Properties predicted by machine learning for materials that may not exist (not simulated directly):

| formula | space group | theory | result |
|---|---|---|---|
| Hf3Co8Mo3C4 | No. 216 | ML-r²SCAN | absorptive part of the interband relative permittivity at 3 eV 20.2 |
| Cs2CoTeS4 | Fddd | ML-r2SCAN+rVV10 | crystallographic density Dx 3.75 g/cm3 |